Estimated by a model fitted to DFT

| crystal | case | functional | binding energy (positive if they attract) (Sn_Hf(0) + H_i(+1) → Sn_Hf–H_i(+1)) [eV] |
|---|---|---|---|
| monoclinic HfO2 | Sn on Hf's site next to interstitial H | ML-HSE06 | 0.1 |